Values estimated by a neural network for possibly hypothetical materials (not first-principles results).

tetragonal ordered Cu2Mg0.5Zn0.5SnS4 (P-42m), at 300 kelvin by ML-DFT-r2SCAN -> isotopically pure lattice thermal conductivity 6.7 W/(m K)
monoclinic IrMgCl6 (C2/c), at 300 kelvin by ML-r2SCAN+rVV10 -> isotopically pure lattice thermal conductivity 2.23 W/(m K)
Ba4Te3S (P4/mmm), at 300 K by ML-r2SCAN+rVV10 -> isotopically pure lattice thermal conductivity 3.6 W/(m K)
BaCaSiO4 (Pnma), at 300 K by ML-DFT-r2SCAN -> isotopically pure lattice thermal conductivity 2.31 W/(m K)
rhombohedral RuY3O6 (R-3), at 300 kelvin by ML-DFT-r2SCAN -> isotopically pure lattice thermal conductivity 8.0 W/(m K)
BaCa3Cu8Sn4S16 (C2221), at 300 K by ML-DFT-r2SCAN -> isotopically pure lattice thermal conductivity 0.86 W/(m K)
triclinic InZn2AlGeO7 (P1), at 300 kelvin by ML-DFT-r2SCAN -> isotopically pure lattice thermal conductivity 10.5 W/(m K)
monoclinic SiTe2O8 (C2/c) by ML-r2SCAN+rVV10 -> mean lattice thermal conductivity with one isotope of each element at 300 K by the Boltzmann equation in r2SCAN 16.2 W/(m K)
YSi8O (R-3m), temperature: 300 by ML-DFT-r2SCAN -> mean lattice thermal conductivity with one isotope of each element at 300 K by the Boltzmann equation in r2SCAN 32.4 W/(m K)
tetragonal ordered Mg0.25Cd0.25Zn0.5Te (I-4), temperature: 300 by ML-r2SCAN+rVV10 -> mean lattice thermal conductivity with one isotope of each element at 300 K by the Boltzmann equation in r2SCAN 6.7 W/(m K)
BaGeTe2 (R-3m), at 300 K by ML-r2SCAN+rVV10 -> isotopically pure lattice thermal conductivity 0.75 W/(m K)
orthorhombic OsSn6Mg3Rb2O20 (Imm2), temperature: 300 by ML-DFT-r2SCAN -> mean lattice thermal conductivity with one isotope of each element at 300 K by the Boltzmann equation in r2SCAN 3.3 W/(m K)